Formula; Symmetry; Method; Remark; Result
orthorhombic strontium platinum sulfide (SrPtS2); Cmcm, no. 63; ML-r2SCAN+rVV10; -; effective mass of electrons 0.44 m₀
amorphous Te-Sn-As (11 at.% Sn and 11 at.% As, balance Te); -; ML-r2SCAN+D3; a learned potential made the glass; energy of formation per atom 0.06 eV per atom